At the ML-rev-vdW-DF2 level, Ce2HfAgS12 (space group Cmmm) shows a net magnetic moment μ of 0.00 Bohr magnetons per atom.